# Estimates from a network trained on simulations for known or invented materials (not calculations)

Calculations on Ag3In on BP(110) with ML-r2SCAN meta-GGA yield a specific interfacial energy of 1.71 J/m².

Calculations on Nb₅Si₃/Ga₂AsP(110) with ML-r2SCAN meta-GGA yield a specific interfacial energy of 1.18 J/m².

With ML-r2SCAN meta-GGA, we obtain for Nb₂Se₃/ZnO(0001̄) a specific interfacial energy of 0.26 J/m².

With ML-r2SCAN meta-GGA, we obtain for Ta₃B₄/InGaP₂(110) a specific interfacial energy of 1.53 J/m².

Calculations on Y₅Sn₃/CdZnTe₂(001) with ML-r2SCAN meta-GGA yield a specific interfacial energy of -0.78 J/m².

With ML-r2SCAN meta-GGA, we obtain for TiIr₃/ZnS(001) a specific interfacial energy of 0.98 J/m².

With ML-r2SCAN meta-GGA, we obtain for ScNi₂Ga/diamond(111) a specific interfacial energy of 2.83 J/m².

Calculations on TaB₂/AlN(101̄0) with ML-r2SCAN meta-GGA yield a specific interfacial energy of 2.25 J/m².